Estimated by a model fitted to DFT

Calculations on the P213 FeSi (110)/Fm-3m BaF2 (110) interface with surrogate r²SCAN+rVV10 yield a work of separation (WoS) of 0.7 J m-2. With surrogate r²SCAN+rVV10, we obtain for I4/mmm Gd2BiO2(001) on R-3m CaCN2(01-12) (remark: this method failed a lab check: work of separation) a work of separation (WoS) of 1.2 J m-2. Calculations on Pm-3m YPt3(100) on P63/mmc V2AlC(0001) with surrogate r²SCAN+rVV10 yield a work of separation (WoS) of 5.3 J m-2. Calculations on the P4/mmm MnAl (001)/P63/mmc Re (10-10) interface with surrogate r²SCAN+rVV10 yield a work of separation (WoS) of 4.8 J m-2. Calculations on the P42/mnm MoO2 (100)/Pm-3m TbHg (100) interface with surrogate r²SCAN+rVV10 yield a work of separation (WoS) of 3.7 J m-2. Calculations on the Fm-3m Ag (111)/Pnma Ca2Si (001) interface with surrogate r²SCAN+rVV10 (remark: this method failed a lab check: work of separation) yield a work of separation (WoS) of 1.5 J m-2. Calculations on the P-3m1 PtSe2 (0001)/Fm-3m KBr (110) interface with surrogate r²SCAN+rVV10 (remark: this method failed a lab check: work of separation) yield a work of separation (WoS) of 0.3 J m-2. Calculations on the Pnma NiSi (011)/P42/mnm ZnF2 (110) interface with surrogate r²SCAN+rVV10 (remark: this method failed a lab check: work of separation) yield a work of separation (WoS) of 1 J m-2. Calculations on Fm-3m MgO(100) on P212121 Rb2S5(001) with surrogate r²SCAN+rVV10 yield a work of separation (WoS) of 0.4 J m-2. Calculations on the P-3m1 CaZn2P2 (10-11)/P63mc AlN (10-10) interface with surrogate r²SCAN+rVV10 yield a work of separation (WoS) of 1.2 J m-2. With surrogate r²SCAN+rVV10, we obtain for the P63mc AlN (11-20)/R-3c TeO3 (01-12) interface a work of separation (WoS) of 3.1 J m-2. With surrogate r²SCAN+rVV10, we obtain for polar orthorhombic hafnia-structured HfO2 (100) covered by La (111) (remark: this method failed a lab check: a work of adhesion's change between two substrates) an interfacial cleavage energy of 1.8 J m-2. With surrogate r²SCAN+rVV10, we obtain for the Pnma Cr3C2 (001)/Fd-3m LaPt2 (111) interface a work of separation (WoS) of 3.1 J m-2. With surrogate r²SCAN+rVV10, we obtain for Pnma Ni2Ge(001) on F-43m InP(110) (remark: this method failed a lab check: work of separation) a work of separation (WoS) of 2.3 J m-2. Calculations on the Fm-3m TiN (100)/Pm-3m SrTl (111) interface with surrogate r²SCAN+rVV10 yield a work of separation (WoS) of 1 J m-2. Calculations on the P63/mmc Re (0001)/Im-3m Mo (110) interface with surrogate r²SCAN+rVV10 yield a work of separation (WoS) of 5.6 J m-2. With surrogate r²SCAN+rVV10, we obtain for the Fm-3m Pd (100)/I4/m Ti5Se4 (110) interface a work of separation (WoS) of 2.5 J m-2. With surrogate r²SCAN+rVV10, we obtain for Fm-3m PrH2(110) on Fd-3m TiW(110) [bcc (110)] a work of separation (WoS) of 2.2 J m-2. Calculations on the P63/mmc Ti (10-11)/R-3m Ti8C5 (01-15) interface with surrogate r²SCAN+rVV10 yield a work of separation (WoS) of 4.4 J m-2. Calculations on the P21/m MoTe2 (001)/P-3m1 Ta2C (10-10) interface with surrogate r²SCAN+rVV10 yield a work of separation (WoS) of 1.9 J m-2. With surrogate r²SCAN+rVV10, we obtain for the P4/nmm ThOS (001)/I-42d AgAlS2 (101) interface a work of separation (WoS) of 0.6 J m-2. With surrogate r²SCAN+rVV10, we obtain for the R-3m RbSmO2 (10-14)/Pm-3m KMgF3 (110) interface a work of separation (WoS) of 0.6 J m-2. With surrogate r²SCAN+rVV10, we obtain for I4/mmm TiAl3(101) on Imma BaAg2(011) a work of separation (WoS) of 1.8 J m-2. With surrogate r²SCAN+rVV10, we obtain for α-silicon nitride-structured Si3N4 (10−10) covered by Pd (001) (remark: this method failed its lab check) an interfacial cleavage energy of 2.6 J m-2.